These calculated values have been blurred a little, so none is exact

We ran approximate HSE06 on Cl on Te's site next to interstitial H in ZnTe (F-43m) and found that its binding energy (positive if they attract) (between neutral defects) is 2.72 eV.
When the P_In-V_In pair in zinc-blende InP is calculated with approximate HSE06 (remark: P_In–v_In can rearrange into a lower defect; v_In can rearrange into a lower defect), the complex binding energy, P_In(+2) + v_In(-3) → P_In–v_In(-1) is 1.86 eV.
We ran approximate HSE06 on Al in place of one La atom paired with substitutional Ge on the La sublattice in hexagonal La2O3 and found that its energy gain upon Al_La(0) + Ge_La(-1) → Al_La–Ge_La(-1) is 0.75 eV.
We ran approximate HSE06 on a nearest-neighbor pair of substitutional magnesium on the gallium sublattice and indium on the gallium site in beta-Ga2O3 (C2/m) and found that its binding energy for In_Ga(0) + Mg_Ga(-1) → In_Ga–Mg_Ga(-1) is -0.06 eV.
We ran approximate HSE06 on the B_Si-N_O complex in α-quartz SiO2 and found that its binding energy (positive if they attract) (B_Si(0) + N_O(0) → B_Si–N_O(0)) is 1.17 eV.
We ran approximate HSE06 on a nearest-neighbor pair of Si substituting for Hf and N substituting for O in HfO2 (Pca21) and found that its transition level above valence band (+3/+1) is 2.32 eV.
When the Nb_Ni-V_Ni pair in NiSi (Pnma) (orthorhombic) is calculated with approximate r2SCAN, the rate-limiting migration barrier (along [0 1 0]) is 2.38 eV.
We ran approximate r2SCAN on As migration by the interstitial mechanism in CdTe (F-43m) (zinc-blende, charge +1) and found that its long-range migration barrier (in all three dimensions) is 0.28 eV.
When the interstitial K atom carrying total charge +1 in wurtzite AlN is calculated with approximate HSE06 (remark: r2SCAN's barrier changed by +0.34 eV from the smaller supercell to the larger, so it may not be converged in the cell's size), the migration enthalpy (within the (0 0 1) plane) is 0.78 eV.
When the complex formed by a Cl atom occupying a C lattice site and a vanadium atom occupying a Si lattice site in 4H-SiC (#186) is calculated with approximate HSE, the triple donor level (+3/+2) below Ec is 2.43 eV.
When the Be_Ga-V_In pair in CuAu-I ordered InGaAs2 (an ordered alloy) is calculated with approximate HSE06 (remark: Be_Ga–v_In(0) can rearrange into a lower defect; the host may rearrange around Be_Ga–v_In(0); Be_Ga–v_In can rearrange into a lower defect; v_In can rearrange into a lower defect), the binding energy (positive if they attract) (Fermi level at mid-gap) is 0.43 eV.
When a Cl atom occupying an O site next to substitutional Na on the Zn sublattice in wurtzite ZnO is calculated with approximate HSE06 (remark: a level of Na_Zn may be missing), the binding energy when E_F lies at the valence band's top is 0.66 eV.
When substitutional N on the S site next to one N atom in place of a host S atom in 2H-WS2 is calculated with approximate HSE06 (remark: N_S–N_S(-2) has its parts in two layers), the stabilization energy of the pair in N_S(-1) + N_S(-1) → N_S–N_S(-2) is -0.2 eV.
When the V_O defect immediately neighbouring Ga at a site normally held by Zn in crystalline InGaZnO4, with Ga and Zn ordered in rows is calculated with approximate HSE06, the binding energy evaluated at the conduction band's bottom is -0.03 eV.
We ran approximate HSE06 on a complex of the H_i defect and a vacancy left by a missing Si atom at nearest-neighbour separation in β-Si3N4 (P63/m) (remark: the host may rearrange around v_Si–H_i(+1); v_Si can rearrange into a lower defect) and found that its binding energy (Fermi level at the valence band's top) is 1.98 eV.
We ran approximate HSE06 on the 1NN complex of S on the As sublattice with C occupying one As site in zinc-blende GaAs and found that its pair binding energy for a Fermi level at mid-gap is -0.11 eV.
We ran approximate HSE06 on La on Ca's site next to a vacancy of Ca in fluorite CaF2 and found that its binding energy associated with La_Ca(+1) + v_Ca(-2) → La_Ca–v_Ca(-1) is 0.89 eV.
We ran approximate HSE06 on the Mg_Al substitutional defect as a nearest neighbour of a vacancy left by a missing Al atom in theta-Al2O3 (remark: Mg_Al–v_Al(-3) may not be converged; Mg_Al–v_Al(-4) may not be converged; Mg_Al–v_Al can rearrange into a lower defect) and found that its transition level above valence band (-3/-4) is 2.52 eV.
We ran approximate HSE06 on the nearest-neighbour configuration of Pt at a site normally held by Si and S on the Si sublattice in diamond cubic Si (Fd-3m) and found that its transition level above valence band (+1/0) is 1.37 eV.
We ran approximate HSE06 on interstitial Co diffusion in Cu2O (Pn-3m) (cuprite, charge 0, unpaired electrons: 3) (remark: The search reached its limit of time before it had tried every likely hop, so a lower path is likelier than usual; Not every hop of the path was converged in the final supercell) and found that its hopping barrier for long-range diffusion (in all three dimensions) is 0.5 eV.
We ran approximate HSE06 on the Te_As-V_As pair in cubic AlAs (remark: the host may rearrange around Te_As–v_As(-1); Te_As–v_As can rearrange into a lower defect) and found that its energy released by the reaction Te_As(+1) + v_As(-1) + e⁻ → Te_As–v_As(-1) is 0.98 eV.
When a nearest-neighbor pair of a V_Si vacancy and phosphorus at a silicon site in zinc-blende SiGe (an ordered alloy) is calculated with approximate HSE06 (remark: P_Si–v_Si can rearrange into a lower defect; P_Si(+1) can rearrange into a lower defect), the binding energy, neutral complex from neutral partners is 1.22 eV.
When the V_O defect immediately neighbouring the Y-on-Hf substitution in Hf0.5Zr0.5O2 in hafnia's polar orthorhombic form, with Hf and Zr in alternate (001) planes is calculated with approximate HSE06, the (+1/0) level measured from the valence band maximum is 4.24 eV.
We ran approximate r2SCAN on Au(Co) diffusing via V(Co) in hcp Co and found that its migration energy (in all three dimensions) is 0.71 eV.
We ran approximate HSE06 on the H_i defect and La at a site normally held by Hf on neighbouring sites in HfSiO4 (I41/amd) and found that its (+2/+1) level measured from the valence band maximum is -0.39 eV.
When a vacant N site with Be occupying one B site as its nearest neighbour in h-BN (P63/mmc) is calculated with approximate HSE06, the transition level above valence band (+2/0) is -0.13 eV.
When Ca on Y's site next to a vacancy of Y in bixbyite Y2O3 is calculated with approximate HSE06 (remark: Ca_Y–v_Y(+2) can rearrange into a lower defect; the host may rearrange around Ca_Y–v_Y(+2); the host may rearrange around Ca_Y–v_Y(+1)), the energy of the +2/+1 transition above the valence band top is -0.08 eV.
When S migration by the interstitial mechanism in Si2N2O (Cmc21) (orthorhombic, charge 0) is calculated with approximate HSE06, the migration barrier (along [0 0 1]) is 0.69 eV.
We ran approximate HSE06 on one Li atom in an interstitial position paired with the Be-on-Ga substitution at nearest-neighbour distance in α-GaN and found that its binding energy (positive if they attract) (Fermi level at the valence band's top) is 0.26 eV.
When Na replacing a Sr atom paired with interstitial H in tetragonal SrTiO3 is calculated with approximate HSE06 (remark: sensitive to the host's soft mode; the perfect host can distort, which the reference lacks), the binding energy of the neutral pair is 3.33 eV.
When Si replacing a Zr atom next to an O interstitial in monoclinic ZrO2 is calculated with approximate HSE06, the equilibrium binding energy at mid-gap is 0.41 eV.
When the nearest-neighbour configuration of substitutional Ge on the In site and Hf occupying one In site in bixbyite In2O3 (Ia-3) is calculated with approximate HSE06, the binding energy (positive if they attract) (Fermi level at the host's own trapped hole's level) is -0.57 eV.